# Predictions of a model fitted to DFT for possibly hypothetical materials (not calculations)

According to ML-r²SCAN, strontium aluminosilicate in P21/c, #14 has a static permittivity of 6.1.
According to ML-r2SCAN and HSE06, Sr2Ru3O8 in C2/m, #12 has a static permittivity of 12.
According to ML-r²SCAN, SrF4 in Pbcm has a static permittivity of 14.
According to ML-r2SCAN+U and PBEsol+U, AgFe2InSe4 in I-42m has a static permittivity of 12.
At the ML-r²SCAN level, BaCeO3 in Imma shows a static permittivity of 32.
At the ML-r2SCANh level, SrMg28As15PdO12 in P1, #1 shows a static permittivity of 17.
At the ML-r2SCANh level, PbIr2O6 in C2/m, #12 shows a static permittivity of 25.
According to ML-r2SCAN and r2SCAN+rVV10, BaMgTe2 in Pnma has a static permittivity of 16.
At the ML-r²SCAN level, SrGd4PdRu4O19 in P2/m shows a static permittivity of 33.
According to ML-r²SCAN, CaMn2F6 in P-31m, #162 has a static permittivity of 7.
At the ML-r²SCAN level, Sr2Hf7O16 in R-3, #148 shows a static permittivity of 18.
According to ML-r²SCAN, NiAgBF7 in P21/c, #14 has a static permittivity of 5.9.